MgGa2 on ZnO(0001) by ML-r2SCAN with HSE06 band edges (remark: this method failed a lab check) => Schottky barrier to the conduction band -0.66 eV